ML-r²SCAN gives FeAc2ScO6 (space group No. 14) a Debye temperature of 453 K.
ML-r²SCAN gives Sn24Ni6GaS2 (space group No. 12) a Debye temperature of 230 K.
ML-r²SCAN gives NiSc4N2 (space group No. 63) a Debye temperature of 587 K.
ML-r²SCAN gives Y3Ac3I4O7 (space group No. 129) a Debye temperature of 223 K.
ML-r²SCAN predicts that AlCuPt6 (space group No. 123) has a Debye temperature of 287 K.
ML-r²SCAN predicts that CuHfLa2Ge2 (space group No. 187) has a Debye temperature of 288 K.
ML-r²SCAN predicts that BaBiRh2O6 (space group R3) has a Debye temperature of 342 K.
ML-r²SCAN gives Pt5Ni4Tc2Al3 (space group No. 131) a Debye temperature of 382 K.
ML-r²SCAN predicts that Ir5CoV4 (space group No. 123) has a Debye temperature of 419 K.
ML-r²SCAN gives Lu4O5 (space group I4/m) a Debye temperature of 390 K.
ML-r²SCAN predicts that RuNi3Ti8 (space group No. 123) has a Debye temperature of 464 K.
ML-r2SCAN+rVV10 gives Sc10Cu4Tl5S20 (space group No. 2) a Debye temperature of 306 K.